Calculated results with some random noise added

When the P_Si-P_Si pair in alpha-quartz SiO2 [P3221] is calculated with approximate HSE06 (remark: the host may rearrange around P_Si–P_Si(0); the host may rearrange around P_Si–P_Si(-2)), the 0/-2 level below the conduction band minimum is 1.09 eV.
We ran approximate HSE06 on a N atom at an interstitial site beside Ta at a Hf site in monoclinic HfO2 [P21/c] (remark: Ta_Hf–N_i(-2) can rearrange into a lower defect; Ta_Hf–N_i can rearrange into a lower defect) and found that its transition level below conduction band (-2/-3) is 0.55 eV.
We ran approximate HSE06 on substitutional Li on the Al sublattice paired with a Sc_Al substitution in 2H-AlN and found that its transition level above valence band (+1/0) is 0.34 eV.
We ran approximate HSE06 on N on C's site next to O on C's site in beta-SiC and found that its binding energy associated with N_C(+1) + O_C(+1) → N_C–O_C(+2) is -0.55 eV.
When the nearest-neighbour configuration of substitutional Al on the Ga site and one Mg atom in place of a host Ga atom in β-Ga2O3 [C2/m] is calculated with approximate HSE06, the complex binding energy with E_F at the conduction band's bottom is -0.05 eV.
We ran approximate HSE06 on the C_O-V_O pair in α-Al2O3 and found that its binding energy when E_F lies at mid-gap is 1.37 eV.
We ran approximate HSE06 on the 0 state of Mn_i in BN [P63/mmc] (hexagonal, unpaired electrons: 3) and found that its activation energy for migration (within the (0 0 1) plane) is 0.52 eV.
When the N_P-P_In pair in zinc-blende InP is calculated with approximate HSE06, the binding energy for N_P(0) + P_In(0) → N_P–P_In(0) is 0.83 eV.
We ran approximate HSE06 on interstitial titanium diffusion in HfSiO4 [I41/amd] (zircon-type, charge +4) (remark: r2SCAN's barrier changed by +0.55 eV from the smaller supercell to the larger, so it may not be converged in the cell's size) and found that its hopping barrier for long-range diffusion (along [0 0 1]) is 1.26 eV.
When Al substituting Zr and migrating via a Zr vacancy, q = -5 in ZrO2 [P21/c] (monoclinic) is calculated with approximate HSE06 (remark: The guest and the vacancy have formal charges of one sign, so they may repel, and be kept together only by the definition), the migration barrier (along [0 0 1]) is 2.24 eV.
When S on N's site next to Zn on Ga's site in alpha-GaN is calculated with approximate HSE06, the binding energy when E_F lies at the conduction band's bottom is 0.95 eV.